| Compound | Symmetry | System | Functional | Remark | Result |
|---|---|---|---|---|---|
| Zr(0001) contact to 1L Bi2Se3 | - | - | ML-r²SCAN+rVV10 with HSE06 band edges | this method failed a lab check | barrier height ΦBn -0.5 eV |
| amorphous As13Se87 | - | - | ML-r²SCAN+rVV10 | a learned potential made the glass | modulus of elasticity 12 GPa |
| BaCa3S4 | Cmmm | - | ML-r²SCAN+rVV10 | - | hole eff. mass 0.9 m₀ |
| VPt3 on CdSe(0001) | - | - | ML-r2SCAN | - | γ_int 1.0 J/m² |
| ScNaCl4 | Pbcn, No. 60 | (001)-oriented surface | ML-r²SCAN+rVV10 | - | ionization potential (IP) 8.1 eV |
| TcH3C2S2Br2 | C2, No. 5 | - | ML-r²SCAN+rVV10 | - | average electron effective mass 5 m₀ |
| Hg3AgPd4 | Cmmm, No. 65 | - | ML-r2SCAN | - | enthalpy of formation -0.2 eV atom⁻¹ |
| c-BN(110)–YSi interface | - | - | ML-r2SCAN | - | γ_int 2.8 J/m² |